Approximate values from a learned model for possibly hypothetical materials.

AlSi4Ge6I15 [P4/mmm] by ML-r²SCAN → bulk modulus B 18.1 GPa
Pt3Sn(111) on YAlO3(100) (orthorhombic perovskite structure) by ML-r2SCAN+rVV10 with HSE06 band edges → n-SBH 3.87 eV
In0.75Ga0.25As0.5625Sb0.4375/In0.125Al0.25Ga0.625As interface grown on InP(001) by ML-HSE06+SOC (remark: this method failed a lab check) → valence band offset of In0.75Ga0.25As0.5625Sb0.4375 with respect to In0.125Al0.25Ga0.625As 0.59 eV
Ge8Si8Se84 glass (at.%) by ML-r2SCAN+D3 (remark: a learned potential made the glass) → formation energy per atom (ΔE_f) -0.10 eV per atom
c-BN (001) covered by ErSi by ML-r²SCAN → interface energy E_int 3.03 J/m^2
Li4O(O2) [P63mc], (10-12) surface by ML-r²SCAN → ionization potential (IP) 3.34 eV
SbAs3Zn6 [P21/m], Sn on As's site, in the growth that favours it most by ML-r2SCAN+rVV10 with HSE06 band edges (remark: further charges may be stable) → formation energy (E_F = E_g/2) 0.60 eV
CrAu14Al [Amm2] by ML-r²SCAN → ΔH_f -0.06 eV per atom
PbSn/a-Al2O3 interface, with 2 interfacial O atoms per nm² by ML-r²SCAN (remark: a learned potential made the glass) → unrelaxed W_ad 1.44 J/m^2
Sc2Co4GaSi3 [P-4m2] by ML-r²SCAN → estimated energy band gap 0.00 eV
CuAu (101)/corundum-structured Al2O3 (01−12) by ML-r2SCAN+rVV10 (remark: this method failed a lab check) → ideal work of separation (W_sep) 1.00 J/m^2
Os3Ga2As5 (osmium gallium arsenide) [#139] by ML-r²SCAN → plasma energy ħω_p 2.85 eV